AgLa2Al [Pmmm] was studied in ML-r²SCAN, where its lowest unscreened intraband plasma energy over electric-field directions equals 3.09 eV. Ca₂GaGe₃ [Imm2] was studied in ML-r²SCAN, where its lowest unscreened intraband plasma energy over electric-field directions equals 3.66 eV. Ba3Pt4Al2 [C2/m] was studied in ML-r²SCAN, where its lowest unscreened intraband plasma energy over electric-field directions equals 1.92 eV. BaTi₃B₂ [P6/mmm] was studied in ML-r²SCAN, where its lowest unscreened intraband plasma energy over electric-field directions equals 2.15 eV. In6Si5 [C2/m] was studied in ML-r²SCAN, where its lowest unscreened intraband plasma energy over electric-field directions equals 3.08 eV. Ca₃La₄Si₄ [Pmma] was studied in ML-r²SCAN, where its lowest unscreened intraband plasma energy over electric-field directions equals 0.93 eV. Within ML-r²SCAN, Rh₂PtV [R3m] is found to have a lowest unscreened intraband plasma energy over electric-field directions of 3.86 eV. Within ML-r²SCAN, LaMgAgSn₂ [I-4m2] is found to have a lowest unscreened intraband plasma energy over electric-field directions of 3.19 eV. Within ML-r²SCAN, Sc2AgSn4 [I4/mmm] is found to have a lowest unscreened intraband plasma energy over electric-field directions of 4.19 eV. Within ML-r²SCAN, Nb₂AuZn₃ [P6₃/mmc] is found to have a lowest unscreened intraband plasma energy over electric-field directions of 2.88 eV. Within ML-r²SCAN, Hf₂TiSN [P4/mmm] is found to have a lowest unscreened intraband plasma energy over electric-field directions of 4.00 eV. RuRh2Si3 [P-3m1] was studied in ML-r²SCAN, where its lowest unscreened intraband plasma energy over electric-field directions equals 4.52 eV. Within ML-r²SCAN, Sc2NiCu [P21/m] is found to have a lowest unscreened intraband plasma energy over electric-field directions of 3.04 eV. Within ML-r²SCAN, Ta₄NiSi [I422] is found to have a lowest unscreened intraband plasma energy over electric-field directions of 2.11 eV. Within ML-r²SCAN, GaPt2Zn6 [C2/m] is found to have a lowest unscreened intraband plasma energy over electric-field directions of 5.76 eV. Within ML-r²SCAN, Nb₅Sn₃As [P6₃/mcm] is found to have a lowest unscreened intraband plasma energy over electric-field directions of 2.52 eV. AlSnTe₂ [I4/mcm] was studied in ML-r²SCAN+rVV10, where its lowest unscreened intraband plasma energy over electric-field directions equals 2.25 eV. YRh₆As₄ [P-6m2] was studied in ML-r²SCAN, where its lowest unscreened intraband plasma energy over electric-field directions equals 2.49 eV. Within ML-r²SCAN, Ta₄GaSi₂ [Cmcm] is found to have a lowest unscreened intraband plasma energy over electric-field directions of 2.59 eV. Within ML-r²SCAN, Sn₂ZnS [Cmcm] is found to have a lowest unscreened intraband plasma energy over electric-field directions of 1.57 eV. Within ML-r²SCAN, Zr4Ge3Pd [Pm] is found to have a lowest unscreened intraband plasma energy over electric-field directions of 2.25 eV. CaNi₁₃P₉ [P-6m2] was studied in ML-r²SCAN, where its lowest unscreened intraband plasma energy over electric-field directions equals 2.43 eV. Within ML-r²SCAN, Zr₂Ir₃Y₅ [Ibam] is found to have a lowest unscreened intraband plasma energy over electric-field directions of 1.68 eV. Al7Ga4Ag20Ru3 [Cmc21] was studied in ML-r²SCAN, where its lowest unscreened intraband plasma energy over electric-field directions equals 2.80 eV. La₅Er₂Sc₄Zn₃Si₉Te₂ [P3] was studied in ML-r²SCAN, where its lowest unscreened intraband plasma energy over electric-field directions equals 1.27 eV. ScIn₃Si₂Ge₄ [Pmmn] was studied in ML-r²SCAN, where its lowest unscreened intraband plasma energy over electric-field directions equals 2.34 eV. Within ML-r²SCAN, Sr₄Zn₃Ga₃Sn₂Pt₈ [P-6m2] is found to have a lowest unscreened intraband plasma energy over electric-field directions of 2.61 eV. Mg₃Zn₈ [Immm] was studied in ML-r²SCAN, where its lowest unscreened intraband plasma energy over electric-field directions equals 6.50 eV. Hf₂Mg₂Ta₂IrPd₃ [P-1] was studied in ML-r²SCAN, where its lowest unscreened intraband plasma energy over electric-field directions equals 2.65 eV. Ca₂RhPt [Amm2] was studied in ML-r²SCAN, where its lowest unscreened intraband plasma energy over electric-field directions equals 2.48 eV. MnAu₆Si [I4/mmm] was studied in ML-r²SCAN, where its lowest unscreened intraband plasma energy over electric-field directions equals 5.46 eV. Within ML-r²SCAN, U₂Ir₃Ga [P6₃/mmc] is found to have a lowest unscreened intraband plasma energy over electric-field directions of 2.13 eV.